Values estimated by a neural network for materials that may not exist:

[ML-r²SCAN+rVV10] rhombohedral Nd3AsSe3 (R3c, rhombohedral) (remark: 4f levels left out): estimated electronic band gap = 1.03 eV
[ML-HSE06 + SOC] In0.375Al0.3125Ga0.3125P/In0.125Al0.625Ga0.25P on GaAs0.9375Sb0.0625(001) (remark: this method failed a lab check): Ec(second layer) - Ec(first layer) = -0.25 eV
[ML-HSE06 + SOC] junction between In0.25Al0.4375Ga0.3125N and AlGaN (87.5% Al), pseudomorphic on GaN(10−10) (remark: this method failed a lab check): Ev(first layer) - Ev(second layer) = 0.45 eV
[ML-r²SCAN] monoclinic SnNb2O6(010) surface (C2/c, monoclinic): surface energy = 0.57 J m-2
[ML-r²SCAN] monoclinic Ta15Ti4CrSe20 (C2/m, monoclinic): bulk elastic modulus = 94 GPa
[ML-r²SCAN+U] rhombohedral Ca2NiPtO6 (R-3m, rhombohedral): bulk elastic modulus = 134 GPa
[ML-r²SCAN+rVV10 and HSE06] trigonal BaMn2Sb2 (P-3m1, trigonal): static εr = 14.1
[ML-r²SCAN+rVV10] amorphous Si96Ti4 oxynitride with 25% N (remark: a learned potential made the glass): density = 2.53 g cm⁻³
[ML-r²SCAN] amorphous SiO2-Ta2O5-SrO (molar ratio 62.9:12.4:24.7) (remark: a learned potential made the glass): form. energy = -3.03 eV atom⁻¹
[ML-r²SCAN+rVV10] CsCl-type SrO(221) surface: IP = 3.41 eV
[ML-r²SCAN+U] trigonal BaSr2In6O12 (P-3m1, trigonal), Sr–In exchange defect, charge: 0: formation energy of a close antisite pair = 1.15 eV
[ML-r²SCAN] crystalline Ta3V on amorphous ZrO2 (remark: a learned potential made the glass): work per unit area to separate the interface without relaxation = 3.79 J m-2
[ML-r²SCAN] orthorhombic Fr3AsS4(110) surface (Pmn21, orthorhombic): surface energy = 0.15 J m-2
[ML-r²SCAN] Sc3TaN4 (P-6m2): shear modulus = 189 GPa
[ML-r²SCAN+rVV10] orthorhombic Sn4Se3 (Pnnm, orthorhombic): electron band mass = 0.246 m_0
[ML-r²SCAN] BiHf2F11 (I-4c2), at 300 K: lattice thermal conductivity κ_pure of isotopically pure material = 1.19 W m⁻¹ K⁻¹